Machine-learning estimates, not calculations

formula; space group; system; functional; remark; result
β-Ga2O3; C2/m; nearest-neighbor pair of a fluorine interstitial and a lithium atom occupying a gallium site; estimated HSE06; -; binding energy (positive if they attract) (Li_Ga(0) + F_i(0) → Li_Ga–F_i(0)) 1.58 eV
bulk 2H-MoS2; -; Mg substituting for Mo next to a Mo_i interstitial; ML-estimated HSE06; -; binding energy associated with Mg_Mo(-2) + Mo_i(+2) → Mg_Mo–Mo_i(0) 2.53 eV
Hf0.5Zr0.5O2 in hafnia's polar orthorhombic form, with Hf and Zr in alternate (001) planes; -; Ti at a Hf site beside substitutional As on the Zr sublattice; ML-estimated HSE06; -; binding energy, neutral complex from neutral partners 0.43 eV
monoclinic ZrO2; -; one Ba atom in place of a host Zr atom in the first coordination shell of the Cl_O substitutional defect; ML-estimated HSE06; -; pair binding energy (Ba_Zr(0) + Cl_O(+3) → Ba_Zr–Cl_O(+3)) 1.27 eV
monoclinic HfO2; -; As at a Hf site next to an Y atom occupying a Hf site; estimated HSE06; -; complex binding energy, As_Hf(+1) + Y_Hf(-1) → As_Hf–Y_Hf(0) 0.5 eV
diamond; -; Zn(i) with charge 0; ML-HSE06; -; activation energy for migration 2.59 eV
bixbyite Sc2O3; -; Al on Sc's site next to interstitial Li; ML-estimated HSE06; -; binding energy associated with Al_Sc(0) + Li_i(-1) → Al_Sc–Li_i(-1) 0.58 eV
4H-SiC; -; Ag-on-C substitution in the first coordination shell of Ag on the Si sublattice; ML-predicted HSE06; -; binding energy (positive if they attract) (Ag_C(-1) + Ag_Si(-2) → Ag_C–Ag_Si(-3)) 0.91 eV
GeO2; -; N interstitial in charge state +2, rutile; surrogate r2SCAN; -; rate-limiting migration barrier 1.24 eV
zircon, ZrSiO4; -; Hf at a site normally held by Zr immediately neighbouring Al substituting for Zr; surrogate HSE06; shallow levels aren't counted; 0/-1 thermodynamic level below the CBM 5.66 eV
wurtzite AlN; P63mc; Ti-on-Al substitution immediately neighbouring a single Ga atom replacing N; ML-predicted HSE06; -; fixed-charge binding energy (q = -2) 1.03 eV
hexagonal La2O3; P-3m1; 1NN complex of Y at a site normally held by La with Sn at a site normally held by La; ML-estimated HSE06; -; association energy for Sn_La(+1) + Y_La(0) → Sn_La–Y_La(+1) 0.17 eV
hexagonal GaN; -; Sb on the Ga site beside B on the Ga site; surrogate HSE06; -; binding energy (positive if they attract) (between neutral defects) 0.23 eV
α-quartz SiO2; -; complex of substitutional lutetium on the silicon sublattice and the silicon vacancy; ML-estimated HSE06; -; fixed-charge binding energy for Lu_Si(-1) + v_Si(-4) → Lu_Si–v_Si(-5) -1.03 eV
anatase TiO2; -; complex of Hf replacing a Ti atom and a H interstitial; estimated HSE06; -; defect-pair binding energy for Hf_Ti(0) + H_i(+1) → Hf_Ti–H_i(+1) -0.09 eV
zinc-blende SiGe; F-43m; Se at a site normally held by Ge with B at a site normally held by Si as its nearest neighbour, an ordered alloy; ML-HSE06; -; binding energy for B_Si(-1) + Se_Ge(+1) → B_Si–Se_Ge(0) 0.53 eV
BN; F-43m; Be_B-Si_N complex; ML-HSE06; -; Fermi-level-dependent binding energy at the valence band's top 3.72 eV
crystalline InGaZnO4, with Ga and Zn ordered in rows; -; nearest-neighbour pair of the Sb-on-Ga substitution and a vacancy left by a missing Zn atom; estimated HSE06; shallow levels aren't counted; energy of the +1/0 transition below the conduction band bottom 2.37 eV
diamond-cubic germanium; -; defect pair of vanadium in an interstitial position and a substitutional Te atom; estimated HSE06 hybrid DFT; shallow levels aren't counted; transition level above valence band (+2/+1) 0.38 eV
Si2N2O; Cmc21; +3 state of In on interstitial sites, orthorhombic; ML-r2SCAN; -; hopping barrier for long-range diffusion 0.98 eV
θ-Al2O3; -; Li on Al's site next to a vacancy of Al; ML-HSE06; shallow levels aren't counted; E_C − ε(+1/0) 5.78 eV
zinc-blende InP; F-43m; O on P's site next to Zr on In's site; surrogate HSE06; shallow levels aren't counted; E(+2/+1) − E_VBM 0.78 eV
zinc-blende GaP; -; complex of Ti occupying one Ga site and the F-on-P substitution at nearest-neighbour separation; ML-HSE06; -; complex binding energy for total charge +1 0.98 eV
fluorite CeO2; -; Sc on Ce's site next to interstitial N; ML-HSE06; -; binding energy of the neutral pair 2.27 eV
rutile SnO2; P42/mnm; extra K atom between lattice sites as a nearest neighbour of B at a site normally held by Sn; surrogate HSE06; -; binding energy (positive if they attract) (B_Sn(0) + K_i(+1) → B_Sn–K_i(+1)) 0.79 eV
diamond cubic Si; -; Cu_Si-In_Si pair; ML-estimated HSE06; -; binding energy in the neutral charge state 1.53 eV
cubic ZnS; -; Cu in place of one Zn atom paired with an extra, interstitial H atom; estimated HSE06; -; binding energy (positive if they attract) (between neutral defects) 3.04 eV
ZnTe; -; Be_int, q = +2, zinc-blende; estimated r2SCAN; -; migration barrier 0.55 eV